{"formula": "cubic LuMg(110) grown on monoclinic Nb₂O₅(100)", "xc": "ML-r²SCAN+rVV10", "remark": "this method failed a lab check", "work of separation (WoS) [J/m^2]": 3.8}
{"formula": "cubic LaMg₃(111) grown on orthorhombic YAlO₃(110), coincidence cell 3", "xc": "ML-r²SCAN+rVV10", "remark": "this method failed a lab check", "work of separation (WoS) [J/m^2]": 1.7}
{"formula": "R-3c NaNO3(0001) on Fd-3m Sn(111)", "xc": "ML-r²SCAN+rVV10", "remark": "this method failed a lab check", "work of separation (WoS) [J/m^2]": 0.4}
{"formula": "hexagonal Pd₂Ge(101̄1) grown on cubic NiAl(110)", "xc": "ML-r²SCAN+rVV10", "remark": "this method failed a lab check", "work of separation (WoS) [J/m^2]": 2.9}
{"formula": "cubic ScS(100) grown on tetragonal CuInSe₂(103)", "xc": "ML-r²SCAN+rVV10", "remark": "this method failed a lab check", "work of separation (WoS) [J/m^2]": 1.0}
{"formula": "tetragonal BaSrTi₂O₆(100) [perovskite (110)] grown on rhombohedral SrCN₂(011̄2)", "xc": "ML-r²SCAN+rVV10", "remark": "this method failed a lab check", "work of separation (WoS) [J/m^2]": 1.1}
{"formula": "hexagonal GaN(101̄0) grown on tetragonal NaMgAs(001)", "xc": "ML-r²SCAN+rVV10", "remark": "this method failed a lab check", "work of separation (WoS) [J/m^2]": 0.9}
{"formula": "tetragonal LuVO₄(100) grown on cubic BN(111)B", "xc": "ML-r²SCAN+rVV10", "remark": "this method failed a lab check", "work of separation (WoS) [J/m^2]": 1.9}
{"formula": "rhombohedral NaInSe₂(011̄2) grown on rhombohedral AgScO₂(0001)", "xc": "ML-r²SCAN+rVV10", "remark": "this method failed a lab check", "work of separation (WoS) [J/m^2]": 1.0}
{"formula": "P6/mmm YB2(10-10) on F-43m ZnTe(110)", "xc": "ML-r²SCAN+rVV10", "remark": "this method failed a lab check", "work of separation (WoS) [J/m^2]": 1.6}
{"formula": "hexagonal NbN(101̄0) grown on hexagonal SrP(101̄0)", "xc": "ML-r²SCAN+rVV10", "remark": "this method failed a lab check", "work of separation (WoS) [J/m^2]": 1.4}
{"formula": "cubic CaS(100) grown on hexagonal MoN(101̄0)", "xc": "ML-r²SCAN+rVV10", "remark": "this method failed a lab check", "work of separation (WoS) [J/m^2]": 1.1}